A fitted model's guesses for possibly hypothetical materials (not simulated directly).

| Crystal | Symmetry | Theory | Remark | Spin polarization of the current [%] |
|---|---|---|---|---|
| monoclinic Cu2RhO2(SO4) | C2/c | ML-r2SCAN+U | - | -99 |
| CoCd2Rh9 | P4/mmm | ML-r²SCAN | - | 9 |
| monoclinic Mg2Ir3Rh2 | C2/m | ML-r²SCAN | - | 8 |
| Fe2AlZn6 | P6/mmm | ML-r²SCAN | - | 43 |
| monoclinic NiRh6Pt | C2/m | ML-r²SCAN | - | -14 |
| monoclinic La2CuGe2 | C2/m | ML-r²SCAN | - | 18 |
| HfMgMn4Zn2 | P4/mmm | ML-r²SCAN | - | 34 |
| rhombohedral CaLa3Co2Pt6 | R-3m | ML-r²SCAN | - | 12 |
| monoclinic Fe3NiZr4 | Pm | ML-r²SCAN | - | 14 |
| tetragonal MoNbTiMn | P4mm | ML-r²SCAN | - | 5 |
| TiFe14Si | Cmmm | ML-r²SCAN | - | 46 |
| tetragonal SiNi12Ga3 | P4/mmm | ML-r²SCAN | - | 12 |
| Cu3Ni3Te8 | R-3m | ML-r²SCAN | - | 24 |
| cubic Sr8RuPd2 | Ia-3d | ML-r²SCAN | - | -9 |
| tetragonal HfMnAl5 | P4/mmm | ML-r²SCAN | - | 3 |
| SeNi2Ag6 | C2/m | ML-r²SCAN | - | 25 |
| Be2Co2Sn6Rh | P4mm | ML-r²SCAN | - | 17 |
| La8Ce6Co2Ru2Rh5 | Cmmm | ML-r²SCAN | - | -19 |
| Y10Co3Rh2C20 | P4/mnc | ML-r²SCAN | - | 2 |
| Zr4Sc8Co3Ir33 | Cm | ML-r²SCAN | - | 1 |
| Fe3Rh7 | C2/m | ML-r²SCAN | - | 5 |
| hexagonal FeOAs2 | P-62c | ML-r²SCAN | - | 11 |
| orthorhombic KMnUSe3 | Cmcm | ML-r²SCAN | - | -90 |
| hexagonal ErZr2Mn17CuSi | P63/mmc | ML-r²SCAN | 4f moments left out | 10 |
| tetragonal CoRh9Pt2 | P4/mmm | ML-r²SCAN | - | -8 |
| tetragonal CoNi2Bi | P4/mmm | ML-r²SCAN | - | 46 |
| Pd3Co5 | P4/mmm | ML-r²SCAN | - | 50 |
| rhombohedral SrNNi2 | R3m | ML-r²SCAN | - | 4 |
| monoclinic Sc2MnSi2 | C2/m | ML-r²SCAN | - | 7 |
| hexagonal Mn2Sn2O5 | P63/mmc | ML-r2SCAN+U | - | 14 |
| tetragonal La2Ir3ZnAl4 | P-4m2 | ML-r²SCAN | - | 5 |
| orthorhombic MgNi2Bi | Immm | ML-r²SCAN | - | 26 |